The numbers that follow are not calculations or measurements: all are machine-learned estimates of what the specified method would give. Some random noise has been added.

The ML-predicted r2SCAN number for the segregation energy (final minus initial energy as the dopant leaves the semiconductor interior for the best interface site) of a single Zn atom replacing Si at the interface between Sb and Si(001) (remark: an idealized interface) is about -1.17 eV.
Our ML-predicted r2SCAN estimate of the segregation energy (best interface site versus semiconductor bulk, negative values favour pile-up) for a single Pt interstitial at the interface between PdCu3 and Si(111) (remark: an idealized interface) is -2.1 eV.
In the ML-predicted r2SCAN description of substitutional Mg on the Si site at the buried interface of Eu-covered Si(001) (remark: an idealized interface), the bulk-to-interface segregation energy is -3.5 eV.
Evaluating the segregation energy per dopant atom for interstitial S located at the Si(001)/Cd boundary (remark: an idealized interface) with ML-predicted r2SCAN gives about -2.9 eV.
[ML-predicted r2SCAN] The minimum segregation energy (interface minus semiconductor interior, at the most favourable site) for the Ga/SiGe(001) heterointerface hosting one Zn atom in place of a host Si atom (remark: an idealized interface) is -0.7 eV.
For the Hf2Si/Ge(001) heterointerface hosting the Sn-on-Ge substitution (remark: an idealized interface), ML-predicted r2SCAN gives the segregation energy (energy change on moving the dopant from inside the semiconductor to its most stable interface site) as -0.4 eV.
The value we adopt for the ML-predicted r2SCAN segregation energy per dopant atom of the B interstitial located at the Ge(110)/V3Ge boundary (remark: an idealized interface) is -3.6 eV.
Property: segregation energy (energy change on moving the dopant from inside the semiconductor to its most stable interface site); system: the amorphous Y2Zr2O7/Si3Ge(001) interface with F at an interstitial site (remark: an idealized interface; a learned potential made the glass); ML-predicted r2SCAN value: -1.7 eV.
What does ML-predicted r2SCAN give for the segregation energy of one Ru atom in an interstitial position placed at the PdSn4-on-Si(110) interface (remark: an idealized interface)? -1.68 eV.
For the N interstitial at the interface of Si(001) with an overlayer of Sr (remark: an idealized interface), the dopant segregation energy (best interface site relative to the semiconductor interior, negative if the interface is preferred) at the ML-predicted r2SCAN level of theory is about -2.6 eV.
Based on ML-predicted r2SCAN, the best-site segregation energy for the C interstitial sitting between the CoSi film and the SiGe(001) surface (remark: an idealized interface) is estimated at -2.1 eV.
ML-predicted r2SCAN puts the segregation energy per dopant atom for interstitial B at the interface that Si(110) forms with Hf5Ge3 (remark: an idealized interface) at -3.73 eV.
ML-predicted r2SCAN puts the minimum segregation energy (interface minus semiconductor interior, at the most favourable site) for an extra Li atom between lattice sites in the interfacial region of Ti5Sn3 (relaxed from COD 1541129)/Si(111) (remark: an idealized interface) at -0.7 eV.
When substitutional Be at the junction of Li (bcc) and Ge(001) (remark: an idealized interface) is treated with ML-predicted r2SCAN, the best-site segregation energy is -1.80 eV.
Question: For Au at an interstitial site sitting between the YNi (relaxed from COD 2106095) film and the Si(001) surface (remark: an idealized interface), what is the energy of segregation (dopant at the optimal interface site minus dopant in the semiconductor) in ML-predicted r2SCAN? Answer: -3.4 eV.
System: the O_i defect at the interface between ZrSi2 and Ge(111) (remark: an idealized interface); functional: ML-predicted r2SCAN; interfacial dopant segregation energy: -1.6 eV.
The ML-predicted r2SCAN value of the dopant segregation energy (positive if the dopant prefers the semiconductor interior to every interface site) for a single Si atom replacing Ge at the plane of contact between YPd3 and Ge(001) (remark: an idealized interface) is -0.1 eV.
